Surrogate-model predictions

4H-silicon carbide, bismuth replacing silicon paired with sulfur replacing carbon / ML-estimated hybrid DFT (HSE06) (remark: shallow levels aren't counted) / transition level above valence band (+1/0) 2.76 eV
alpha-alumina, copper in an interstitial position paired with fluorine in an interstitial position / ML-predicted hybrid DFT (HSE06) (remark: shallow levels aren't counted) / transition level above valence band (0/-2) 7.54 eV